# Machine-learning estimates for known or invented materials (not first-principles results)

ML-DFT (r2SCAN) predicts that BaGa on amorphous ZrO2 with 7 O/nm² between them (remark: a learned potential made the glass; this method failed a lab check) has an effective work function (EWF) of 3.62 eV.

ML-DFT (r2SCAN) gives Ba2CeThAs2F2 in Cm a bulk modulus B0 of 49.9 GPa.

ML-hybrid DFT (HSE06) gives Ca2CuRhO6 in P21/c an estimated energy gap of 0.84 eV.

ML-DFT (r2SCAN) predicts that amorphous Si67Y33 oxide (remark: a learned potential made the glass) has an estimated bandgap with tail states of 4.72 eV.